Approximate values from a learned model for known or invented materials (not simulated directly)

We ran ML-r2SCAN+rVV10, quasi-harmonic to first order on NbP<sub>2</sub>S<sub>8</sub> (#118) and found that its mean linear thermal expansion at 300 K by r2SCAN is 15.9 10⁻⁶/K.
We ran ML-r2SCAN, quasi-harmonic to first order on Sr<sub>2</sub>Y<sub>3</sub>Mn<sub>5</sub>F<sub>23</sub> (#2) and found that its mean linear thermal expansion at 300 K by r2SCAN is 16.5 10⁻⁶/K.
When BeCoAlO4 (P4122) is calculated with ML-r2SCAN, quasi-harmonic to first order, the mean linear thermal expansion at 300 K by r2SCAN is 5.1 10⁻⁶/K.
When MgCoAlO<sub>4</sub> (#74) is calculated with ML-r2SCAN, quasi-harmonic to first order, the mean linear thermal expansion at 300 K by r2SCAN is 5.2 10⁻⁶/K.
When Li<sub>3</sub>Mg<sub>3</sub>B<sub>4</sub> (#166) is calculated with ML-DFT-r2SCAN, the mean linear thermal expansion at 300 K is 19.7 ppm/K.
When Ba2HfTiTeO9 (P21) is calculated with ML-DFT-r2SCAN, the mean linear thermal expansion at 300 K is 7.5 ppm/K.
We ran ML-DFT-r2SCAN on MgSiAs<sub>2</sub> (magnesium silicon arsenide) (#122) and found that its mean linear thermal expansion at 300 K is 5.0 ppm/K.
We ran ML-r2SCAN, quasi-harmonic to first order on AgSb4O9 (P2/c) and found that its mean linear thermal expansion at 300 K by r2SCAN is 6.6 10⁻⁶/K.
When Ga<sub>6</sub>Ni<sub>16</sub>Ge<sub>7</sub> (#225) is calculated with ML-r2SCAN, quasi-harmonic to first order, the mean linear thermal expansion at 300 K by r2SCAN is 13.5 10⁻⁶/K.
We ran ML-r2SCAN, quasi-harmonic to first order on Mg<sub>5</sub>Fe<sub>3</sub>Co<sub>2</sub>P<sub>5</sub> (#115) and found that its mean linear thermal expansion at 300 K by r2SCAN is 12.8 10⁻⁶/K.
We ran ML-DFT-r2SCAN on NbV<sub>3</sub>Sn<sub>2</sub>C<sub>2</sub> (#156) and found that its mean linear thermal expansion at 300 K is 8.5 ppm/K.
We ran ML-r2SCAN, quasi-harmonic to first order on V<sub>5</sub>SbP<sub>3</sub> (#87) and found that its mean linear thermal expansion at 300 K by r2SCAN is 9.7 10⁻⁶/K.
When CuGa<sub>3</sub>O<sub>6</sub> (#186) is calculated with ML-DFT-r2SCAN, the mean linear thermal expansion at 300 K is 7.0 ppm/K.
When CaYBiSe<sub>4</sub> (#10) is calculated with ML-r2SCAN, quasi-harmonic to first order, the mean linear thermal expansion at 300 K by r2SCAN is 12.3 10⁻⁶/K.
When Si<sub>6</sub>Ca<sub>5</sub> (#12) is calculated with ML-r2SCAN, quasi-harmonic to first order, the mean linear thermal expansion at 300 K by r2SCAN is 13.1 10⁻⁶/K.
We ran ML-r2SCAN, quasi-harmonic to first order on MgPt(BO<sub>3</sub>)<sub>2</sub> (#148) and found that its mean linear thermal expansion at 300 K by r2SCAN is 5.8 10⁻⁶/K.
We ran ML-r2SCAN, quasi-harmonic to first order on ZrGe<sub>3</sub> (#63) and found that its mean linear thermal expansion at 300 K by r2SCAN is 11.3 10⁻⁶/K.
When LiNa<sub>4</sub>Ni<sub>4</sub>V<sub>4</sub>O<sub>16</sub>F (#82) is calculated with ML-r2SCAN, quasi-harmonic to first order, the mean linear thermal expansion at 300 K by r2SCAN is 13.9 10⁻⁶/K.
When Li<sub>4</sub>Ba<sub>3</sub>Si<sub>2</sub>N<sub>6</sub> (#12) is calculated with ML-r2SCAN, quasi-harmonic to first order, the mean linear thermal expansion at 300 K by r2SCAN is 14.0 10⁻⁶/K.
When BAsO<sub>4</sub> (boron arsenate) (#65) is calculated with ML-r2SCAN, quasi-harmonic to first order, the mean linear thermal expansion at 300 K by r2SCAN is 6.3 10⁻⁶/K.
We ran ML-r2SCAN, quasi-harmonic to first order on Rh<sub>3</sub>ScB (#127) and found that its mean linear thermal expansion at 300 K by r2SCAN is 8.4 10⁻⁶/K.
When La8Cu5Ag3RhAu18 (Pc) is calculated with ML-r2SCAN, quasi-harmonic to first order, the mean linear thermal expansion at 300 K by r2SCAN is 15.3 10⁻⁶/K.
When La<sub>2</sub>MgO<sub>4</sub> (#139) is calculated with ML-r2SCAN, quasi-harmonic to first order, the mean linear thermal expansion at 300 K by r2SCAN is 11.2 10⁻⁶/K.
When Ni<sub>2</sub>VS<sub>4</sub> (#74) is calculated with ML-r2SCAN+rVV10, the mean linear thermal expansion at 300 K is 9.9 ppm/K.
When RhZn<sub>3</sub> (#221) is calculated with ML-DFT-r2SCAN, the mean linear thermal expansion at 300 K is 15.1 ppm/K.
We ran ML-r2SCAN, quasi-harmonic to first order on TaPtTe<sub>3</sub> (#12) and found that its mean linear thermal expansion at 300 K by r2SCAN is 12.9 10⁻⁶/K.
We ran ML-DFT-r2SCAN on Sr<sub>2</sub>Al<sub>2</sub>O<sub>5</sub> (#46) and found that its mean linear thermal expansion at 300 K is 10.0 ppm/K.
We ran ML-r2SCAN, quasi-harmonic to first order on Y5CS4 (I4/mmm) and found that its mean linear thermal expansion at 300 K by r2SCAN is 10.2 10⁻⁶/K.
We ran ML-r2SCAN, quasi-harmonic to first order on Ti<sub>2</sub>CuN (#63) and found that its mean linear thermal expansion at 300 K by r2SCAN is 8.6 10⁻⁶/K.
We ran ML-DFT-r2SCAN on Cu3B5O9 (P212121) and found that its mean linear thermal expansion at 300 K is 6.6 ppm/K.
When NbTiN<sub>2</sub> (#166) is calculated with ML-r2SCAN, quasi-harmonic to first order, the mean linear thermal expansion at 300 K by r2SCAN is 7.4 10⁻⁶/K.
When Cd<sub>3</sub>Cr<sub>9</sub>S<sub>16</sub> (#115) is calculated with ML-DFT-r2SCAN, the mean linear thermal expansion at 300 K is 7.1 ppm/K.